Estimates, from a fitted model

As a reference point, FeCeGeH (P4/nmm) has an ML-estimated a lattice parameter of 4.223 Å.
If I recall correctly, Pd₀.₁₉Rh₀.₈₁ (Fm3̄m) has an ML-estimated cell parameter a of 0.4357 nm.